Approximate values: calculated results with some random noise added.

[approximate r2SCAN (VASP, relaxed)] The ΔE_seg (bulk reference) for B for Si in plane 5 (site 1, with 4 Si as neighbours) at a contact of amorphous Ti0.50Si0.50 on Si, sample 10 is about -0.3 eV.
Based on approximate PBE0, the charge-state transition level (+/0) referenced to the VBM for the (N(O)–Al(Zn)) defect complex in zincite (zinc(II) oxide) is estimated at 0.7 eV.
For C on O's site next to Mg on Hf's site in HfO2 (Pca21) (remark: the host may rearrange around C_O(+6); C_O(+6) may not be converged), we find the approximate PBE0 association energy (C(O)^6+ + Mg(Hf)^2- ⇌ (C(O)-Mg(Hf))^4+, positive if bound) to be about 3.05 eV.
The association energy (neutral pair from neutral constituents, positive if bound) for the (Si(B)–Be(B)) defect complex in c-boron nitride, according to approximate HSE06, is 6.79 eV.
According to approximate r2SCAN+rVV10 with HSE06 band edges, the conduction-band edge of the top layer above that of the bottom layer for monolayer Mo0.75W0.25S2 stacked on monolayer WTe2 equals -0.30 eV.
The approximate HSE06 functional places the segregation energy from bulk GaAs for cadmium substituted for aluminum or gallium at the interface between Al0.25Ga0.75As and the GaAs(001) substrate (1.56×10¹⁴ atoms/cm²) at about 0.05 eV.
This section concerns Zn migration by the vacancy mechanism in W (Im-3m, bcc, on W's site, paired with a vacancy of W), whose formation energy of a vacancy in approximate r²SCAN is about 3.46 eV.
For B in place of Al or Ga at the interface of Al0.25Ga0.75As on GaAs(001) (0.78×10¹⁴ per cm²), the approximate r²SCAN segregation energy from bulk Al0.25Ga0.75As is 0.01 eV.
Here the work per unit area to rigidly separate the interface for 1L-MoSe2 on a Cu(100) electrode is given by approximate r2SCAN+rVV10 as about 0.55 J m-2.
According to approximate r2SCAN+rVV10 with HSE06 band edges, the valence-band edge of the film above that of the substrate for F-43m CdTe(110) covered by I-42d AgAlTe2(101) equals -0.1 eV.
For the (Ta(Hf)–La(Hf)) defect complex in monoclinic hafnium dioxide, we find the approximate HSE06 charge-state transition level (+/0) referenced to the VBM to be about -0.03 eV.
For the electron barrier height shift for Al for Ge in the film (site 4, with 2 Ti, 3 Ge and 1 Si as neighbours) at a contact of amorphous Ti0.33(Si,Ge)0.67 on Si0.5Ge0.5, sample 4, the approximate r2SCAN (VASP, relaxed) value is 0.0 eV.
What does approximate HSE06 + spin-orbit coupling give for the valence-band edge of the first layer above that of the second layer of the In0.25Al0.75As–AlAs heterointerface, pseudomorphic on Al0.75Ga0.25As(110)? about 0.23 eV.
The upper limit of the migration energy for three-dimensional diffusion for vacancy-mediated In diffusion on the Ga sublattice in β-gallia (#12, q=-3) (remark: The r2SCAN search in the smaller supercell gave a path whose top lies 0.4 eV above this path's highest saddle in that same cell), according to approximate r²SCAN, is about 2.58 eV.
If you need the valence-band edge of the first layer above that of the second layer for CdSe0.875Te0.125/Hg0.5625Zn0.4375S0.375Te0.625 on GaSb(110), approximate HSE06 + spin-orbit coupling gives about -0.32 eV.
What does approximate r²SCAN give for the association energy (Al(Si)^- + O(i)^0 ⇌ (Al(Si)-O(i))^-, positive if bound) of the (O(i)–Al(Si)) defect complex in diamond cubic elemental silicon (#227)? 0.00 eV.
